ML-DFT (r2SCAN) predicts that Ca2Si3O8 (C2/m, No. 12) has a mean sound velocity v_m of 5.09 km/s.
ML-DFT (r2SCAN) gives Nb4OsGe3 (I4/mcm, No. 140) a mean sound velocity v_m of 3.42 km/s.
ML-r2SCAN+U predicts that Mg14TeCrO16 (Pmmm, No. 47) has a mean sound velocity v_m of 5.70 km/s.
ML-r2SCAN+rVV10 predicts that Sn5S4As (I4/mmm, No. 139) has a mean sound velocity v_m of 2.53 km/s.
ML-DFT (r2SCAN) predicts that Y3ScMo4As4 (P21/c) has a mean sound velocity v_m of 3.57 km/s.
ML-DFT (r2SCAN) predicts that RePd6Cu (P4/mmm, No. 123) has a mean sound velocity v_m of 2.73 km/s.
ML-DFT (r2SCAN) predicts that Ca2Zr4Ru3O2 (I4/mmm, No. 139) has a mean sound velocity v_m of 3.39 km/s.
ML-DFT (r2SCAN) gives Y2Ta2In3Pd2 (P1, No. 1) a mean sound velocity v_m of 2.40 km/s.
ML-r2SCAN+rVV10 predicts that C14H16N2 (P2_1/c, No. 14) has a mean sound velocity v_m of 2.22 km/s.
ML-DFT (r2SCAN) predicts that YbU9FeGe5 (F-43m, No. 216) has a mean sound velocity v_m of 2.14 km/s.
ML-DFT (r2SCAN) gives La2O2Se (I4/mmm) a mean sound velocity v_m of 2.63 km/s.
ML-DFT (r2SCAN) gives IrNb3Te6 (P6_322, No. 182) a mean sound velocity v_m of 2.83 km/s.
ML-DFT (r2SCAN) gives Y3Nb3CoTe2 (Pmmm, No. 47) a mean sound velocity v_m of 3.01 km/s.
ML-DFT (r2SCAN) predicts that Ti4PdCo (P4/mmm, No. 123) has a mean sound velocity v_m of 3.65 km/s.
ML-r2SCAN+rVV10 predicts that CsYGeS4 (P212121) has a mean sound velocity v_m of 2.23 km/s.
ML-DFT (r2SCAN) predicts that Sr3Sn2S7 (Pbam, No. 55) has a mean sound velocity v_m of 2.93 km/s.